Estimates, from a fitted model

ML-estimated static dielectric constant ε_s
PrRbS₂O₈ = 9.3
MnH₄N₂O₆ = 5.3
Y3TiNbAl4O15 = 18.4
Fe2Sr3WO9 = 33.2
Sn₂Bi₂CdSr₄O₁₂ = 24.8
Sc₂CoTe₄ = 22.5
NiNaCl₃ (space group Pm3̄m, No. 221) = 6.2
Mg0.31Co2.69O4 = 11.4
BaBe2Ge2O7 = 8.6
BN₃ (space group I4/mcm, No. 140) = 3.97
Ba₁.₄₁Sr₀.₅₉TbNbCe₀.₀₁₈O₆.₀₃₆ = 38.0
Fe₃B₂H₄Br₂O₇ = 6.3
Sr2LaSbO6 (space group R-3) = 18.0
FeOS₂Y = 17.9
In₂Sr₅O₈ = 16.2
TaTiBiO6 = 106
Rb5As8 = 9.4
Al₄CaS₇ = 10.7
CaBaO₂ = 24.7
La₁₀S₂₄Te₃ = 14.9
Nb₂MgS₆ = 27.4
Li₃Ru₀.₀₈Sb₀.₉₂B₀.₀₅₉O₄.₀₈₉ = 11.4
RuTbS₃ (space group Pnma, No. 62) = 18.4
Zn₀.₈₉Co₀.₁₁O (space group P6₃mc, No. 186) = 9.0